Estimates, from a fitted model

ML-estimated Debye temperature θ_D [K]
Br1 S1 Sc1: 240
Au₀.₄Rb₀.₆: 110
Nd3TiBi5: 174
C1 Fe3 Tm1: 391
Ce1 Cr4 N12: 594
Rh2 Se1 Ti4: 330
Al3 Rh1 Tb1 (I4mm): 359
As1 F1 Sr1 Zn1: 323